Approximate values from a learned model (not first-principles results)

We ran ML-r2SCAN with HSE06 band edges on HfRh/InP(110) (remark: this method failed a lab check) and found that its Φ_Bn is 0.3 eV.

When Nb3Ge on InGaAs2(001) is calculated with ML-r2SCAN with HSE06 band edges (remark: this method failed a lab check), the Φ_Bn is 0.0 eV.

When ScPt₃/ZnTe(110) is calculated with ML-r2SCAN with HSE06 band edges (remark: this method failed a lab check), the Φ_Bn is 1.1 eV.

When Ru₂Si/β-Ga₂O₃(100) is calculated with ML-r2SCAN with HSE06 band edges (remark: this method failed a lab check), the Φ_Bn is 0.4 eV.

We ran ML-r2SCAN with HSE06 band edges on ErAs/N-terminated diamond(111) (remark: this method failed a lab check; 4f levels left out) and found that its Φ_Bn is 1.3 eV.

When AuCu/GaAs(001) is calculated with ML-r2SCAN with HSE06 band edges (remark: this method failed a lab check), the Φ_Bn is 0.7 eV.

When V₂Ga₅/Si(001), with segregated W is calculated with ML-r2SCAN with HSE06 band edges (remark: this method failed a lab check), the Φ_Bn is 0.5 eV.

When NiGa on GaN(0001) is calculated with ML-r2SCAN with HSE06 band edges (remark: this method failed a lab check), the Φ_Bn is 1.2 eV.

We ran ML-r2SCAN with HSE06 band edges on ScGa on AlGaN2(000-1) (remark: this method failed a lab check) and found that its Φ_Bn is 1.7 eV.

When NbPtSi on AlGaAs2(001) is calculated with ML-r2SCAN with HSE06 band edges (remark: this method failed a lab check), the Φ_Bn is 1.0 eV.

When Gd₃Si₅/BeTe(001) is calculated with ML-r2SCAN with HSE06 band edges (remark: this method failed a lab check; 4f levels left out), the Φ_Bn is 1.6 eV.

When NiAs2 on AlGaN2(10-10) is calculated with ML-r2SCAN with HSE06 band edges (remark: this method failed a lab check), the Φ_Bn is 1.9 eV.

When NiB/diamond(110) is calculated with ML-r2SCAN with HSE06 band edges (remark: this method failed a lab check), the Φ_Bn is 4.4 eV.

When ZrIr₂/ZnO(000-1) is calculated with ML-r2SCAN with HSE06 band edges (remark: this method failed a lab check), the Φ_Bn is 0.1 eV.

We ran ML-r2SCAN with HSE06 band edges on Rh2P on Ga2AsP(001) (remark: this method failed a lab check) and found that its Φ_Bn is 1.1 eV.

We ran ML-r2SCAN with HSE06 band edges on VGe₂/AlGaN₂(000-1) (remark: this method failed a lab check) and found that its Φ_Bn is 1.7 eV.

We ran ML-r2SCAN with HSE06 band edges on HfNi2Ga on Si(001), with segregated Al (remark: this method failed a lab check) and found that its Φ_Bn is 0.4 eV.

We ran ML-r2SCAN with HSE06 band edges on V₃Pt/Si(110) (remark: this method failed a lab check) and found that its Φ_Bn is 0.5 eV.

We ran ML-r2SCAN with HSE06 band edges on WB₂/ZnO(10-10) (remark: this method failed a lab check) and found that its Φ_Bn is -0.2 eV.

When ScIr/F-terminated diamond(111) is calculated with ML-r2SCAN with HSE06 band edges (remark: this method failed a lab check), the Φ_Bn is 0.9 eV.

When IrO₂/O-terminated diamond(111) is calculated with ML-r2SCAN with HSE06 band edges (remark: this method failed a lab check), the Φ_Bn is 3.7 eV.

When Ti3Cu4 on GaN(000-1) is calculated with ML-r2SCAN with HSE06 band edges (remark: this method failed a lab check), the Φ_Bn is 0.5 eV.

When TiSi/AlN(000-1) is calculated with ML-r2SCAN with HSE06 band edges (remark: this method failed a lab check), the Φ_Bn is 2.2 eV.

When RuB2 on Ga2AsP(001) is calculated with ML-r2SCAN with HSE06 band edges (remark: this method failed a lab check), the Φ_Bn is 1.1 eV.

When VIr₃/BeTe(110) is calculated with ML-r2SCAN with HSE06 band edges (remark: this method failed a lab check), the Φ_Bn is 1.8 eV.

When YSn₃/AlN(10-10) is calculated with ML-r2SCAN with HSE06 band edges (remark: this method failed a lab check), the Φ_Bn is 2.3 eV.

We ran ML-r2SCAN with HSE06 band edges on TaPd₂/In₂AsP(001) (remark: this method failed a lab check) and found that its Φ_Bn is 0.0 eV.

We ran ML-r2SCAN with HSE06 band edges on V3Ir on α-Ga2O3(11-20) (remark: this method failed a lab check) and found that its Φ_Bn is 0.5 eV.

We ran ML-r2SCAN with HSE06 band edges on V₂Ga₅/Si(001) (remark: this method failed a lab check) and found that its Φ_Bn is 0.5 eV.

When Er2Pt on c-BN(110) is calculated with ML-r2SCAN with HSE06 band edges (remark: this method failed a lab check; 4f levels left out), the Φ_Bn is 2.8 eV.

When TiGa₃/N-terminated diamond(001) is calculated with ML-r2SCAN with HSE06 band edges (remark: this method failed a lab check), the Φ_Bn is 3.2 eV.

We ran ML-r2SCAN with HSE06 band edges on Hf₂Ga₃/BeTe(110) (remark: this method failed a lab check) and found that its Φ_Bn is 1.7 eV.